Approximate values from a learned model for possibly hypothetical materials (not calculations)

| Crystal | Symmetry | Method | Mean electron effective mass [m_e] |
|---|---|---|---|
| Ba$_{2}$FeNpO$_{6}$ | I4/mmm, no. 139 | ML-r2SCAN+U | 6.3 |
| CuCeI$_{6}$ | Pc, no. 7 | ML-r2SCAN+rVV10 | 13.1 |
| BaPbCr$_{2}$O$_{5}$ | Pnma, no. 62 | ML-r2SCAN+U | 2.01 |
| Cd$_{2}$Ge$_{2}$AsP$_{3}$ | C2, no. 5 | ML-r2SCAN+rVV10 | 0.084 |
| RuSeO$_{4}$ | Pc, no. 7 | ML-r2SCAN | 3.1 |
| Ba3SnS4 | R3m | ML-r2SCAN | 0.55 |
| Tl$_{2}$SiGaBr$_{8}$ | P$\bar{1}$, no. 2 | ML-r2SCAN+U | 1.40 |
| Ga2Ag2Hg6Te3S7 | P1 | ML-r2SCAN+rVV10 | 0.087 |
| Ba$_{2}$Ta$_{3}$WO$_{12}$ | R$\bar{3}$m, no. 166 | ML-r2SCAN+U | 1.77 |
| Mg$_{3}$ZnSe$_{4}$ | Pmn2$_{1}$, no. 31 | ML-r2SCAN+rVV10 | 0.206 |
| CdSn12Te10S3 | R3 | ML-r2SCAN | 0.29 |
| C$_{21}$H$_{14}$O$_{2}$Se | P1, no. 1 | ML-HSE06 with spin-orbit coupling where it matters, over all directions | 5.5 |
| Na$_{2}$MnI$_{2}$Br$_{2}$ | Cmmm, no. 65 | ML-r2SCAN+U+rVV10 | 2.36 |
| C$_{12}$H$_{26}$As$_{2}$O$_{10}$ | Pmm2, no. 25 | ML-r2SCAN+rVV10 | 2.23 |
| Rb$_{2}$GaF$_{5}$ | C2/c, no. 15 | ML-r2SCAN | 0.57 |
| Ga$_{2}$Te$_{2}$Se | I4$_{1}$md, no. 109 | ML-r2SCAN+rVV10 | 0.43 |
| K$_{2}$NaAlO$_{3}$ | P$\bar{4}$, no. 81 | ML-r2SCAN+U | 0.45 |
| C$_{13}$H$_{15}$N$_{3}$O$_{2}$ | P$\bar{1}$, no. 2 | ML-r2SCAN+rVV10 | 6.5 |
| Zn$_{2}$ScCr$_{3}$O$_{8}$ | R$\bar{3}$m, no. 166 | ML-r2SCAN+U | 1.43 |
| Hg$_{4}$SiO$_{4}$ | C2/c, no. 15 | ML-r2SCAN+rVV10 | 0.50 |
| Rb$_{2}$MgH$_{4}$ | Pnma, no. 62 | ML-r2SCAN | 0.80 |
| Mg$_{2}$SnO$_{4}$ (magnesium orthostannate) | Cmmm, no. 65 | ML-r2SCAN | 0.34 |
| NaLuSi$_{2}$O$_{6}$ | C2/c, no. 15 | ML-r2SCAN | 0.46 |
| Ag$_{2}$Sc$_{2}$SnS$_{6}$ | C2/m, no. 12 | ML-r2SCAN+rVV10 | 0.71 |
| Cs$_{5}$GeAs$_{3}$ | Pnma, no. 62 | ML-r2SCAN+rVV10 | 1.86 |
| Ba4Ce4Cu3AuS12 | Cmcm | ML-r2SCAN+rVV10 | 7.3 |
| Rb$_{2}$MnBr$_{4}$F$_{2}$ | I4/mmm, no. 139 | ML-r2SCAN+U+rVV10 | 1.84 |
| SnOS | P21/c | ML-r2SCAN | 0.30 |
| Sr8Y3LuTa4S24 | C2/c | ML-r2SCAN+rVV10 | 0.92 |
| Na$_{2}$PaPbI$_{2}$Br$_{6}$ | Pna2$_{1}$, no. 33 | ML-r2SCAN+rVV10 | 18.4 |
| Na2CuPd2O6 | C2/m | ML-r2SCAN | 3.0 |
| Se$_{14}$H$_{14}$MnV$_{2}$O$_{5}$S$_{2}$ | C2/c, no. 15 | ML-r2SCAN+rVV10 | 7.0 |